Estimated by a model fitted to DFT

Within surrogate HSE06, vanadium at an interstitial site complexed with a substitutional Si atom in diamond-cubic Ge (remark: shallow levels aren't counted) is found to have a double donor level (2+/+) above E_v of 0.2 eV.
The (O_i–B_Ga) defect complex in α-GaN was studied in estimated HSE06 (remark: shallow levels aren't counted), where its donor ionization energy (+/0) equals 2.58 eV.
Within estimated HSE06, the (Na_i–F_O) defect complex in theta-Al2O3 is found to have a pair binding energy (energy released on pairing) for F_O (q = -1) + Na_i (q = +1) -> (F_O-Na_i) (q = 0) of 1.43 eV.
The (Sb_Al–I_N) defect complex in 2H-AlN was studied in ML-estimated HSE06 (remark: shallow levels aren't counted), where its donor level (+/0) above E_v equals 4.02 eV.